Output of a DFT surrogate for materials that may not exist (not first-principles results).

We ran ML-DFT-r2SCAN on neutral V_{Pt} in tetragonal Sr₂Pt₃ZnSi₄ in P-4m2 (platinum chemical potential at its upper limit) and found that its formation enthalpy is 2.4 eV.